{"compound": "Sc3InRu5Rh3", "space_group": "P4mm", "method": "ML-DFT-r2SCAN", "elastic anisotropy (universal index)": 0.19}
{"compound": "Sr₃Y₂Ga₂Si₂O₁₃", "space_group": "P3", "method": "ML-DFT-r2SCAN", "elastic anisotropy (universal index)": 0.26}
{"compound": "Hf5Al3Ga3FeGe5", "space_group": "Pnma", "method": "ML-DFT-r2SCAN", "elastic anisotropy (universal index)": 0.12}
{"compound": "Sr₄ScAg₂Bi₄Pd₂", "space_group": "P-6m2", "method": "ML-r2SCAN+rVV10", "elastic anisotropy (universal index)": 0.24}
{"compound": "K₂NaGaAs₂", "space_group": "Ibam", "method": "ML-r2SCAN+rVV10", "elastic anisotropy (universal index)": 0.6}
{"compound": "Sr₃Zn₈Ga₃", "space_group": "Immm", "method": "ML-DFT-r2SCAN", "elastic anisotropy (universal index)": 0.7}
{"compound": "RbNdSe2", "space_group": "R-3m", "method": "ML-r2SCAN+rVV10", "elastic anisotropy (universal index)": 0.7}
{"compound": "LaHfIr₂Zn", "space_group": "I-4m2", "method": "ML-DFT-r2SCAN", "elastic anisotropy (universal index)": 1.4}
{"compound": "SmPdGe", "space_group": "C2", "method": "ML-DFT-r2SCAN", "elastic anisotropy (universal index)": 0.23}
{"compound": "C₈H₂₀I₂CoIn₆", "space_group": "P-1", "method": "ML-r2SCAN+rVV10", "elastic anisotropy (universal index)": 1.9}
{"compound": "Sc₃Zr₄VN₈", "space_group": "R-3m", "method": "ML-DFT-r2SCAN", "elastic anisotropy (universal index)": 0.04}
{"compound": "distrontium iridium tetroxide", "space_group": "Pbca", "method": "ML-DFT-r2SCAN", "elastic anisotropy (universal index)": 0.7}
{"compound": "Rb₃Au₅Pb", "space_group": "Imma", "method": "ML-DFT-r2SCAN", "elastic anisotropy (universal index)": 0.6}
{"compound": "Ba2SiSe2S2", "space_group": "P21/m", "method": "ML-r2SCAN+rVV10", "elastic anisotropy (universal index)": 0.9}
{"compound": "LaZn₂Sn₂", "space_group": "I4/mmm", "method": "ML-DFT-r2SCAN", "elastic anisotropy (universal index)": 1.5}
{"compound": "Y3AuZn3", "space_group": "Imm2", "method": "ML-DFT-r2SCAN", "elastic anisotropy (universal index)": 0.8}